Estimated by a model fitted to DFT

crystal, symmetry, case, method, result
HfZrO4, Pc, "Al migration by the interstitial mechanism, ordered ferroelectric, charge +1", ML-r2SCAN, migration barrier 1.98 eV
SiC, P63mc, "interstitial Ta diffusion, 4H, charge +1", estimated r2SCAN, activation energy for migration 2.25 eV
Ge, -, "interstitial Si, q = -2, diamond-cubic", estimated r2SCAN, activation energy for migration 0.71 eV
La2O3, P-3m1, "migration of interstitial Au, hexagonal, charge +3", surrogate HSE06, hopping barrier for long-range diffusion 1.54 eV
In2O3, -, "Ta_In–V_In pair carrying total charge -2, bixbyite", ML-predicted r2SCAN, diffusion barrier 2.76 eV
anatase TiO2, -, Ga atom at an interstitial site in the +1 charge state, ML-predicted r2SCAN, rate-limiting migration barrier 1.01 eV
diamond, -, As substituting C and migrating via a C vacancy with charge -1, ML-HSE06, migration enthalpy 8.43 eV
ordered crystalline IGZO, -, "diffusion of interstitial vanadium, q=+3", ML-predicted r2SCAN, migration barrier 1.32 eV
TiSi2, Fddd, "I_Ti-V_Ti pair, C54", ML-predicted r2SCAN, migration energy 4.2 eV
GaN, P63mc, "Zr hopping via vacancies, wurtzite, on Ga's site, paired with a vacancy of Ga, charge -2", ML-estimated r2SCAN, activation energy for migration 2.39 eV
MgO, -, "Pd on interstitial sites with charge +1, rock-salt", ML-predicted r2SCAN, energy barrier for diffusion (excluding formation) 0.45 eV
cuprite Cu2O, -, mobile interstitial Co [+2], surrogate HSE06, rate-limiting migration barrier 0.38 eV
β-Ga2O3, -, Pd in interstitial configuration in the +1 charge state, estimated HSE06, migration enthalpy 0.29 eV
ZrO2, -, "Se_O–V_O complex [-2], monoclinic", ML-r2SCAN, energy barrier for diffusion (excluding formation) 3.09 eV
InP, F-43m, "tungsten hopping via vacancies, zinc-blende, on In's site, paired with a vacancy of In, charge -2", surrogate r2SCAN, energy barrier for diffusion (excluding formation) 2.03 eV
ZnTe, F-43m, "Br_Te–V_Te complex in charge state +1, zinc-blende", estimated r2SCAN, migration barrier 1.95 eV
Rh, Fm-3m, "Sb migration by the vacancy mechanism, fcc, on Rh's site, paired with a vacancy of Rh", ML-predicted r2SCAN, long-range migration barrier 1.82 eV
BeO, P63mc, "Y migration by the interstitial mechanism, wurtzite, charge +3", ML-predicted r2SCAN, migration barrier 2.06 eV
ZnO, P63mc, "interstitial Au atoms, q = -1, wurtzite", estimated HSE06, hopping barrier for long-range diffusion 1.07 eV
ZrSiO4, -, "diffusing Ga interstitials in the +3 charge state, zircon-type", ML-estimated r2SCAN, rate-limiting migration barrier 0.3 eV
Ta, -, "vacancy-mediated P_Ta (V_Ta partner), bcc", surrogate r2SCAN, diffusion barrier 1.09 eV
CdTe, -, "interstitial C atom, q = +4, zinc-blende", ML-predicted r2SCAN, activation energy for migration 1.2 eV
Al2O3, C2/m, "Co migration by the interstitial mechanism, θ-phase, charge +2", ML-r2SCAN, migration barrier 0.54 eV
hcp Co, -, vacancy-assisted Cr on Co sites (with V_Co), ML-r2SCAN, energy barrier for diffusion (excluding formation) 0.77 eV